Surrogate-model predictions

Sn replacing a Si atom next to Y replacing a Si atom in alpha-quartz SiO2 was studied in estimated HSE06, where its energy lowering upon pairing, Sn_Si(-1) + Y_Si(-1) → Sn_Si–Y_Si(-2) equals -0.99 eV. As on In's site next to Sb on In's site in zinc-blende InP [F-43m] was studied in ML-estimated HSE06, where its binding energy for E_F pinned at mid-gap equals 0.13 eV. P on Si's site next to interstitial Li in β-Si3N4 was studied in surrogate HSE06, where its binding energy with pair and constituents neutral equals 3.55 eV. Within surrogate HSE06, a Cl atom occupying an O site next to a Mn_Zn substitution in wurtzite ZnO is found to have a complex binding energy, Cl_O(+1) + Mn_Zn(0) → Cl_O–Mn_Zn(+1) of 0.15 eV. Substitutional Si on the O sublattice beside P substituting for Ti in anatase TiO2 [I41/amd] was studied in surrogate HSE06, where its binding energy with the Fermi level at the conduction band's bottom equals 1.32 eV. Within surrogate HSE06, the nearest-neighbour pair of substitutional P on the C site and Bi at a site normally held by C in diamond is found to have a binding energy (positive if they attract) (Bi_C(+1) + P_C(+1) → Bi_C–P_C(+2)) of -2.95 eV. C replacing a F atom paired with P on the F site in CaF2 [Fm-3m] was studied in estimated HSE06, where its complex binding energy, C_F(0) + P_F(-1) → C_F–P_F(-1) equals 3.55 eV. Within surrogate HSE06, the Ag_Hf-Ti_Hf pair in monoclinic HfO2 is found to have a binding energy when E_F lies at the conduction band's bottom of -0.79 eV.